ML-DFT-HSE06 predicts that Nd3Al4Ni6Te5 (P-43m) (remark: 4f levels left out) has an estimated band gap of 0.0 eV.
ML-DFT-HSE06 predicts that HgMn5Br12 (C2/m, monoclinic) has an estimated band gap of 3.2 eV.
ML-DFT-HSE06 gives CrSiNbO6 (P312, trigonal) an estimated band gap of 3.6 eV.
ML-DFT-HSE06 predicts that Zn10Po2Te3O5 (C2221) has an estimated band gap of 0.9 eV.
ML-DFT-HSE06 gives LiSc2AgS4 (P-3m1, trigonal) an estimated band gap of 2.3 eV.
ML-DFT-HSE06 gives Sc3TeBr4H3 (P3m1) an estimated band gap of 2.1 eV.
ML-DFT-HSE06 predicts that C17H14ClNO2 (P-1, triclinic) has an estimated band gap of 3.5 eV.
ML-DFT-HSE06 predicts that MgBe4ZnW2N8 (P-3, trigonal) has an estimated band gap of 3.7 eV.
an ML model of an optimally tuned hybrid with spin-orbit coupling gives Mg14Zn2Se8S7O (I-42d, tetragonal) an estimated band gap of 4.5 eV.
ML-DFT-HSE06 predicts that LiCd2GeO3N (Pmn2_1, orthorhombic) has an estimated band gap of 2.2 eV.
ML-DFT-HSE06 predicts that Ag8Te2SeS (I4/mmm, tetragonal) has an estimated band gap of 0.1 eV.
ML-DFT-HSE06 predicts that CdTiSiO5 (C2/c, monoclinic) has an estimated band gap of 4.3 eV.
ML-DFT-HSE06 predicts that Na3In2O6 (P2/c) has an estimated band gap of 2.5 eV.
ML-DFT-HSE06 gives HfNI (R-3m) an estimated band gap of 1.7 eV.
ML-GW (G₀W₀@r²SCAN) gives Ba6Ta7SbO26 (P1, triclinic) an estimated band gap of 4.7 eV.
ML-G0W0 with spin-orbit coupling predicts that Sr4Bi2Te (I-42d, tetragonal) has an estimated band gap of 1.7 eV.